{"formula": "gallium ferrite (FeGaO₃)", "sg": "R3̄, rhombohedral", "case": "Mg_Fe", "xc": "ML-DD-RSH-CAM", "remark": "further charges may be stable", "(1-/0) thermodynamic transition level above the valence band edge [eV]": 1.48}
{"formula": "Cu2In2Se3S", "sg": "C2", "case": "Ni on In's site", "xc": "ML-HSE06", "remark": "further charges may be stable", "(1-/0) thermodynamic transition level above the valence band edge [eV]": 0.05}
{"formula": "strontium trisulfide (SrS₃)", "sg": "P4̄2₁m, tetragonal", "case": "N_S", "xc": "ML-r2SCAN with HSE06 band edges", "remark": "further charges may be stable", "(1-/0) thermodynamic transition level above the valence band edge [eV]": 1.70}
{"formula": "SrLaMgTaO₆", "sg": "Pc, monoclinic", "case": "W_Ta", "xc": "ML-HSE06", "remark": "further charges may be stable", "(1-/0) thermodynamic transition level above the valence band edge [eV]": 4.48}
{"formula": "Ca₃Si₈P₁₄", "sg": "Pmm2, orthorhombic", "case": "Vac_P", "xc": "ML-r2SCAN with HSE06 band edges", "remark": "further charges may be stable", "(1-/0) thermodynamic transition level above the valence band edge [eV]": 1.08}
{"formula": "gallium phosphide (GaP)", "sg": "P6₃mc, hexagonal", "case": "Cu_P", "xc": "ML-r2SCAN with HSE06 band edges", "remark": "further charges may be stable", "(1-/0) thermodynamic transition level above the valence band edge [eV]": 0.71}
{"formula": "Li₃AcP₂", "sg": "P3̄m1, trigonal", "case": "O_P", "xc": "ML-DD-RSH-CAM", "remark": "further charges may be stable", "(1-/0) thermodynamic transition level above the valence band edge [eV]": 1.41}
{"formula": "YSiHBrF3", "sg": "P2/m", "case": "F vacancy", "xc": "ML-DD-RSH-CAM", "remark": "further charges may be stable", "(1-/0) thermodynamic transition level above the valence band edge [eV]": 3.74}
{"formula": "KNaTiF₆", "sg": "P2₁2₁2₁, orthorhombic", "case": "Fᵢ", "xc": "ML-HSE06", "remark": "further charges may be stable", "(1-/0) thermodynamic transition level above the valence band edge [eV]": 2.82}
{"formula": "NbRuSb", "sg": "F4̄3m, cubic", "case": "N_Sb", "xc": "ML-r2SCAN with HSE06 band edges", "remark": "further charges may be stable", "(1-/0) thermodynamic transition level above the valence band edge [eV]": 0.61}
{"formula": "K₃Li₃As₂", "sg": "R3̄m, rhombohedral", "case": "Asᵢ", "xc": "ML-DD-RSH-CAM", "remark": "further charges may be stable", "(1-/0) thermodynamic transition level above the valence band edge [eV]": 1.41}
{"formula": "K₃RbSr₄Cl₁₂", "sg": "I4/mmm, tetragonal", "case": "Clᵢ", "xc": "ML-r2SCAN+rVV10 with HSE06 band edges", "remark": "further charges may be stable", "(1-/0) thermodynamic transition level above the valence band edge [eV]": 1.83}
{"formula": "Ca₄P₆O₁₉", "sg": "P1̄, triclinic", "case": "N_O", "xc": "ML-HSE06", "remark": "further charges may be stable", "(1-/0) thermodynamic transition level above the valence band edge [eV]": 1.87}
{"formula": "Cs2GdScS4", "sg": "P-3m1", "case": "Gd on S's site", "xc": "ML-DD-RSH-CAM", "remark": "further charges may be stable", "(1-/0) thermodynamic transition level above the valence band edge [eV]": 3.21}
{"formula": "BaSr₄Au₂O₈", "sg": "I4/mmm, tetragonal", "case": "Cl_O", "xc": "ML-r2SCAN with HSE06 band edges", "remark": "further charges may be stable", "(1-/0) thermodynamic transition level above the valence band edge [eV]": 2.29}
{"formula": "potassium hexafluoroantimonate (KSbF₆)", "sg": "R3̄, rhombohedral", "case": "Vac_F", "xc": "ML-HSE06", "remark": "further charges may be stable", "(1-/0) thermodynamic transition level above the valence band edge [eV]": 5.69}
{"formula": "NaLi₁₅O₈", "sg": "R3m, rhombohedral", "case": "Fe_Li", "xc": "ML-HSE06", "remark": "further charges may be stable", "(1-/0) thermodynamic transition level above the valence band edge [eV]": 5.55}
{"formula": "AlB₃C₃N₂", "sg": "Aem2, orthorhombic", "case": "Vac_N", "xc": "ML-HSE06", "remark": "further charges may be stable", "(1-/0) thermodynamic transition level above the valence band edge [eV]": 1.80}
{"formula": "HgCd3Te4", "sg": "P-43m", "case": "Li on Cd's site", "xc": "ML-HSE06", "remark": "further charges may be stable", "(1-/0) thermodynamic transition level above the valence band edge [eV]": 0.04}
{"formula": "CdP2", "sg": "I4122", "case": "Ge on P's site", "xc": "ML-HSE06", "remark": "further charges may be stable", "(1-/0) thermodynamic transition level above the valence band edge [eV]": 0.33}
{"formula": "Mg₂CdZnSe₄", "sg": "I4̄2m, tetragonal", "case": "Be_Mg", "xc": "ML-r2SCAN+rVV10 with HSE06 band edges", "remark": "further charges may be stable", "(1-/0) thermodynamic transition level above the valence band edge [eV]": 3.26}
{"formula": "ZnAlAsSe", "sg": "R3m", "case": "Sb on As's site", "xc": "ML-HSE06", "remark": "further charges may be stable", "(1-/0) thermodynamic transition level above the valence band edge [eV]": 2.35}
{"formula": "BaCa2Si3O9", "sg": "P-1", "case": "Cl on O's site", "xc": "ML-r2SCAN with HSE06 band edges", "remark": "further charges may be stable", "(1-/0) thermodynamic transition level above the valence band edge [eV]": 4.98}
{"formula": "Tl3Cd12InAg4S20", "sg": "P1", "case": "Li on Cd's site", "xc": "ML-HSE06", "remark": "further charges may be stable", "(1-/0) thermodynamic transition level above the valence band edge [eV]": 0.12}
{"formula": "Ag₂GaBS₄", "sg": "I4̄, tetragonal", "case": "Vac_Ag", "xc": "ML-DD-RSH-CAM", "remark": "further charges may be stable", "(1-/0) thermodynamic transition level above the valence band edge [eV]": 0.16}
{"formula": "Li2Ca6Si4O15", "sg": "Pna21", "case": "Li on Ca's site", "xc": "ML-r2SCAN with HSE06 band edges", "remark": "further charges may be stable", "(1-/0) thermodynamic transition level above the valence band edge [eV]": 1.62}
{"formula": "MgSnP2", "sg": "I-42d", "case": "P vacancy", "xc": "ML-r2SCAN with HSE06 band edges", "remark": "further charges may be stable", "(1-/0) thermodynamic transition level above the valence band edge [eV]": 1.19}
{"formula": "YCuO₂", "sg": "P6₃/mmc, hexagonal", "case": "C_O", "xc": "ML-r2SCAN with HSE06 band edges", "remark": "further charges may be stable", "(1-/0) thermodynamic transition level above the valence band edge [eV]": 2.15}
{"formula": "Cd₂Pa₂O₇", "sg": "P2₁/c, monoclinic", "case": "Paᵢ", "xc": "ML-HSE06", "remark": "further charges may be stable", "(1-/0) thermodynamic transition level above the valence band edge [eV]": 3.61}
{"formula": "Ca₂GeSiN₄", "sg": "I4̄, tetragonal", "case": "Al_Ge", "xc": "ML-HSE06", "remark": "further charges may be stable", "(1-/0) thermodynamic transition level above the valence band edge [eV]": 0.64}
{"formula": "ScGa7N8", "sg": "Cm", "case": "Eu on Sc's site", "xc": "ML-r2SCAN with HSE06 band edges", "remark": "further charges may be stable", "(1-/0) thermodynamic transition level above the valence band edge [eV]": 3.02}
{"formula": "silicon diselenide (SiSe₂)", "sg": "Ibam, orthorhombic", "case": "Al_Si", "xc": "ML-r2SCAN+rVV10 with HSE06 band edges", "remark": "further charges may be stable", "(1-/0) thermodynamic transition level above the valence band edge [eV]": 0.74}